{"compound": "amorphous Nb72Mo10Ga10Al8 oxide", "method": "ML-r2SCAN+rVV10", "remark": "a learned potential made the glass", "Young's modulus [GPa]": 65}
{"compound": "In0.75Al0.25As/GaAs on In0.125Al0.875Sb(001)", "method": "ML-HSE06 + SOC", "remark": "this method failed a lab check", "hole barrier from the first layer into the second [eV]": -0.38}
{"compound": "Ba2NdReO6", "space_group": "C2/m, monoclinic", "system": "at 300 K", "method": "ML-r²SCAN", "isotopically pure lattice thermal conductivity [W/(m K)]": 1.83}
{"compound": "Fe", "space_group": "C2/m, monoclinic", "system": "dilute Si solute", "method": "ML-r2SCAN+rVV10", "heat of solution from its element [eV]": -0.89}
{"compound": "ScYO3", "space_group": "C2/c", "system": "(001) surface", "method": "ML-r²SCAN", "surface energy [J/m²]": 1.34}
{"compound": "amorphous Si59Sc41 oxide", "method": "ML-r2SCAN+rVV10", "remark": "a learned potential made the glass", "density [g/cm³]": 2.86}
{"compound": "R-3m MoB2(10-14) on Immm Sr2PdO3(001)", "method": "ML-r2SCAN+rVV10", "remark": "this method failed a lab check", "work of separation [J/m²]": 1.28}
{"compound": "Cu2CdSnSe3S", "space_group": "Cm, monoclinic", "system": "Ni substitutional on Cu", "method": "ML-r2SCAN with HSE06 band edges", "remark": "further charges may be stable", "transition level above valence band (+1/0) [eV]": 0.53}
{"compound": "CuAu(101) on CaO(110) (rock salt structure)", "method": "ML-r2SCAN+rVV10 with HSE06 band edges", "electron barrier [eV]": 2.51}
{"compound": "InAlP2", "space_group": "P-4m2", "system": "N on P's site", "method": "ML-HSE", "remark": "further charges may be stable", "transition level above valence band (0/-1) [eV]": 2.19}
{"compound": "BaGe2As2", "space_group": "P4_2mc, tetragonal", "system": "Se substitutional on As", "method": "ML-HSE", "remark": "further charges may be stable", "transition level above valence band (+1/0) [eV]": 0.71}
{"compound": "Lu3Ga5O12 garnet", "system": "N substitutional on O", "method": "ML-HSE", "remark": "further charges may be stable", "transition level above valence band (0/-1) [eV]": 2.46}